# Predictions of a model fitted to DFT for possibly hypothetical materials (not simulated directly)

When titanium aluminide (101) deposited on tin dioxide (110) (rutile structure) is calculated with ML-r2SCAN+rVV10 with HSE06 band edges, the n-type Schottky barrier is -0.51 eV. When bismuth(0001) deposited on Sr-terminated strontium hafnate (010) (orthorhombic perovskite structure) is calculated with ML-r2SCAN+rVV10 with HSE06 band edges, the n-type Schottky barrier is 3.57 eV. When lead(001) deposited on yttrium tantalate (−111) (M′-fergusonite structure) is calculated with ML-r2SCAN+rVV10 with HSE06 band edges, the n-type Schottky barrier is 1.49 eV. We ran ML-r2SCAN+rVV10 with HSE06 band edges on cadmium(0001) deposited on yttrium phosphate (100) (zircon structure) and found that its n-type Schottky barrier is 3.16 eV. We ran ML-r2SCAN+rVV10 with HSE06 band edges on Cu3Au(111) on LaOCl(001) (matlockite structure) and found that its n-type Schottky barrier is 2.01 eV. We ran ML-r2SCAN+rVV10 with HSE06 band edges on calcium(001) deposited on gallium nitride (10−10) (wurtzite structure) and found that its n-type Schottky barrier is 1.08 eV. We ran ML-r2SCAN+rVV10 with HSE06 band edges on copper(111) deposited on sodium fluoride (001) (rock salt structure) and found that its n-type Schottky barrier is 4.31 eV. When TiAl(101) on ScPO4(100) (zircon structure) is calculated with ML-r2SCAN+rVV10 with HSE06 band edges, the n-type Schottky barrier is 1.76 eV. When Be(0001) on Zr-ended SrZrO3(101) (orthorhombic perovskite structure) is calculated with ML-r2SCAN+rVV10 with HSE06 band edges, the n-type Schottky barrier is 2.14 eV. We ran ML-r2SCAN+rVV10 with HSE06 band edges on Ti(0001) on Y2O3(110) (bixbyite structure) and found that its n-type Schottky barrier is 1.18 eV. We ran ML-r2SCAN+rVV10 with HSE06 band edges on platinum(001) deposited on Si-terminated lanthanum oxyorthosilicate (010) (X1 oxyorthosilicate structure) and found that its n-type Schottky barrier is 3.15 eV. When CuAu(101) deposited on Sr-terminated strontium hafnate (101) (orthorhombic perovskite structure) is calculated with ML-r2SCAN+rVV10 with HSE06 band edges, the n-type Schottky barrier is 2.98 eV. When rhodium(001) deposited on thorium dioxide (110) (fluorite structure) is calculated with ML-r2SCAN+rVV10 with HSE06 band edges, the n-type Schottky barrier is 3.28 eV. We ran ML-r2SCAN+rVV10 with HSE06 band edges on palladium(111) deposited on zinc aluminate (001) (spinel structure) and found that its n-type Schottky barrier is 3.15 eV. When thallium(0001) deposited on yttrium oxyfluoride (0001) (rhombohedral oxyfluoride structure) is calculated with ML-r2SCAN+rVV10 with HSE06 band edges, the n-type Schottky barrier is 2.44 eV. We ran ML-r2SCAN+rVV10 with HSE06 band edges on potassium(110) deposited on titanium dioxide (101) (rutile structure) and found that its n-type Schottky barrier is 0.22 eV. When cadmium(0001) deposited on hafnium germanate (112) (scheelite structure) is calculated with ML-r2SCAN+rVV10 with HSE06 band edges, the n-type Schottky barrier is 2.77 eV. When CuZn(110) deposited on lanthanum phosphate (001) (monazite structure) is calculated with ML-r2SCAN+rVV10 with HSE06 band edges, the n-type Schottky barrier is 3.20 eV. We ran ML-r2SCAN+rVV10 with HSE06 band edges on antimony(0001) deposited on aluminum fluoride (10−10) (rhombohedral trifluoride structure) and found that its n-type Schottky barrier is 2.19 eV. When bismuth(0001) deposited on Sr-terminated strontium hafnate (101) (orthorhombic perovskite structure) is calculated with ML-r2SCAN+rVV10 with HSE06 band edges, the n-type Schottky barrier is 3.53 eV. We ran ML-r2SCAN+rVV10 with HSE06 band edges on Na(110) on LaGaO3(120) (orthorhombic perovskite structure) and found that its n-type Schottky barrier is 1.55 eV. When copper(001) deposited on yttrium oxyfluoride (0001) (rhombohedral oxyfluoride structure) is calculated with ML-r2SCAN+rVV10 with HSE06 band edges, the n-type Schottky barrier is 3.02 eV. We ran ML-r2SCAN+rVV10 with HSE06 band edges on iron(110) deposited on silicon carbide (11−20) (4H structure) and found that its n-type Schottky barrier is 1.38 eV. When K(110) on CaO(110) (rock salt structure) is calculated with ML-r2SCAN+rVV10 with HSE06 band edges, the n-type Schottky barrier is 1.47 eV.